Predictions of a model fitted to DFT for materials that may not exist (not calculations)

Zr(0001)/olivine-type BeAl₂O₄(100) interface by ML-r²SCAN+rVV10 with HSE06 band edges → electron barrier height 4.1 eV
NiAl(110)/GeO₂(100) (rutile type) interface by ML-r²SCAN+rVV10 with HSE06 band edges → electron barrier height 0.0 eV
Nb(110) on Sn-ended SrSnO3(010) (orthorhombic perovskite structure) by ML-r²SCAN+rVV10 with HSE06 band edges → electron barrier height 0.1 eV
Hf(0001) on KMgF3(110) (cubic perovskite structure) by ML-r²SCAN+rVV10 with HSE06 band edges → electron barrier height 2.6 eV
Ni(001)/rock salt-type NaCl(001) interface by ML-r²SCAN+rVV10 with HSE06 band edges → electron barrier height 2.4 eV
Tl(0001)/orthorhombic perovskite-type YAlO₃(100) interface by ML-r²SCAN+rVV10 with HSE06 band edges → electron barrier height 3.0 eV
Ag(001) on LiF(001) (rock salt structure) by ML-r²SCAN+rVV10 with HSE06 band edges → electron barrier height 6.1 eV
CuPd(110)/La-terminated X1 oxyorthosilicate-type La₂SiO₅(010) interface by ML-r²SCAN+rVV10 with HSE06 band edges → electron barrier height 2.9 eV
Al(001)/ZrO₂(−111) (baddeleyite type) interface by ML-r²SCAN+rVV10 with HSE06 band edges → electron barrier height 1.1 eV
Cu(111)/orthorhombic perovskite-type LaInO₃(100) interface by ML-r²SCAN+rVV10 with HSE06 band edges → electron barrier height 1.6 eV
Ni(111)/orthorhombic perovskite-type CaTiO₃(001) interface by ML-r²SCAN+rVV10 with HSE06 band edges → electron barrier height 0.3 eV
Re(0001)/Ga₂O₃(11−20) (corundum type) interface by ML-r²SCAN+rVV10 with HSE06 band edges → electron barrier height 0.8 eV
Ir(001)/In₂O₃(110) (bixbyite type) interface by ML-r²SCAN+rVV10 with HSE06 band edges → electron barrier height 0.0 eV
Bi(0001)/scheelite-type CaWO₄(112) interface by ML-r²SCAN+rVV10 with HSE06 band edges → electron barrier height 1.3 eV
In(101) on SiC(10−10) (4H structure) by ML-r²SCAN+rVV10 with HSE06 band edges → electron barrier height 1.6 eV
Co(0001)/Sr-terminated orthorhombic perovskite-type SrZrO₃(101) interface by ML-r²SCAN+rVV10 with HSE06 band edges → electron barrier height 1.7 eV
CuZn(110)/rock salt-type CaO(001) interface by ML-r²SCAN+rVV10 with HSE06 band edges → electron barrier height 2.9 eV
Ir(001) on Sc2O3(110) (bixbyite structure) by ML-r²SCAN+rVV10 with HSE06 band edges → electron barrier height 2.7 eV
Rh(001)/scheelite-type HfGeO₄(001) interface by ML-r²SCAN+rVV10 with HSE06 band edges → electron barrier height 2.4 eV
Pt(001) on Sc2O3(110) (bixbyite structure) by ML-r²SCAN+rVV10 with HSE06 band edges → electron barrier height 3.0 eV
W(110)/rock salt-type CaO(110) interface by ML-r²SCAN+rVV10 with HSE06 band edges → electron barrier height 1.4 eV
Pt₃Sn(111)/ZrO₂(−111) (baddeleyite type) interface by ML-r²SCAN+rVV10 with HSE06 band edges → electron barrier height 2.0 eV
Al₃Sc(111)/X1 oxyorthosilicate-type La₂SiO₅(100) interface by ML-r²SCAN+rVV10 with HSE06 band edges → electron barrier height 2.1 eV
Rh(001)/zircon-type YVO₄(110) interface by ML-r²SCAN+rVV10 with HSE06 band edges → electron barrier height 0.7 eV
Al₃Sc(111)/Si₃N₄(10−10) (α-silicon nitride type) interface by ML-r²SCAN+rVV10 with HSE06 band edges → electron barrier height 3.5 eV
Pb(111)/orthorhombic perovskite-type LaScO₃(010) interface by ML-r²SCAN+rVV10 with HSE06 band edges → electron barrier height 2.7 eV
Ni(001)/zinc blende-type BAs(110) interface by ML-r²SCAN+rVV10 with HSE06 band edges → electron barrier height 1.5 eV
Zn(0001)/SiC(10−10) (4H type) interface by ML-r²SCAN+rVV10 with HSE06 band edges → electron barrier height 1.6 eV
CoAl(110) on MgTiO3(0001) (ilmenite structure) by ML-r²SCAN+rVV10 with HSE06 band edges → electron barrier height 1.9 eV
Ir(111)/antifluorite-type Na₂O(111) interface by ML-r²SCAN+rVV10 with HSE06 band edges → electron barrier height 2.6 eV
Ir(111)/orthorhombic perovskite-type LaInO₃(010) interface by ML-r²SCAN+rVV10 with HSE06 band edges → electron barrier height 2.2 eV
Cr(110) on BiOCl(001) (matlockite structure) by ML-r²SCAN+rVV10 with HSE06 band edges → electron barrier height -0.1 eV